# Output of a DFT surrogate (not calculations)

- MnPd5Au2 in I4/mmm: ML-r²SCAN spin polarization P of the electric current 30 %
- InNi9Fe2 in P4/mmm, #123: ML-r²SCAN spin polarization P of the electric current 72 %
- Ca4TiIr5 in P4/mmm: ML-r²SCAN spin polarization P of the electric current 4 %
- K3NaU2Te6 in C2/m: ML-r²SCAN+rVV10 spin polarization P of the electric current 100 %
- Eu2YbNbO6 in R-3m: ML-r²SCAN spin polarization P of the electric current 100 %
- Pd9NiMg2 in P4/mmm, #123: ML-r²SCAN spin polarization P of the electric current 23 %
- BaMn3(BO3)4 in R32: ML-r²SCAN+U spin polarization P of the electric current 100 %
- Mn2TaB4 in Immm, #71: ML-r²SCAN spin polarization P of the electric current -11 %
- CuAl4V in F-43m, #216: ML-r²SCAN spin polarization P of the electric current -13 %
- GdPt2Ga in Pnma: ML-r²SCAN spin polarization P of the electric current 5 %
- Ni2Co in Cmcm, #63: ML-r²SCAN spin polarization P of the electric current 62 %
- AlV6As in Pm-3, #200: ML-r²SCAN spin polarization P of the electric current -19 %